Estimated by a model fitted to DFT

According to estimated HSE06, the F_O–Sn_Al center in corundum (aluminum(III) oxide) has an association energy (neutral pair from neutral constituents, > 0 is attractive) of 3.73 eV.
According to estimated HSE06, the C_Ga–S_P center in gallium monophosphide has an association energy ((C_Ga-S_P)⁺ formed from C_Ga⁰ + S_P⁺, > 0 is attractive) of 0.52 eV.
At the ML-HSE06 level, the Ge_Ga–Y_Ga center in gallium mononitride shows an association energy (neutral pair from neutral constituents, > 0 is attractive) of 0.06 eV.
At the surrogate r2SCAN level, interstitial Mg (Mg_i) diffusion in diamond-cubic carbon (neutral charge state) shows a migration barrier of 1.87 eV.